Properties predicted by machine learning for known or invented materials (not calculations)

ML-r²SCAN+rVV10 run on P42/mnm MoO2(001) on Fm-3m Al(111) (remark: this method failed a lab check) finished: work of separation = 2.42 J/m²